None of the values below was calculated or measured; each is a machine-learned estimate of what the named method would yield. Some random noise has been added.

The entry for an interstitial hafnium atom neighboring an interstitial fluorine atom in monoclinic zirconium(IV) oxide (P2₁/c) records the ML-estimated HSE06 hybrid DFT Eb (> 0 is attractive) for neutral pair from neutral constituents as 4.8 eV.
For the binding energy for neutral defects (positive if bound) for a phosphorus-for-oxygen substitution next to a silicon-for-oxygen substitution in ZnO, the ML-estimated HSE06 hybrid DFT value is about 1.2 eV.
In the ML-estimated HSE06 hybrid DFT description of a pair made of a Hf substitutional on In and a La substitutional on Zn (Hf<sub>In</sub>–La<sub>Zn</sub>) in InGaZnO<sub>4</sub> (P2/m, monoclinic, ordered alloy structure), the E<sub>b</sub> (energy cost of separating the pair) for neutral defects is about 0.18 eV.
The binding energy (positive if they attract) (between neutral defects) obtained with ML-estimated HSE06 hybrid DFT for v_Ga-Zr_i in zincblende GaAs is 4.2 eV.
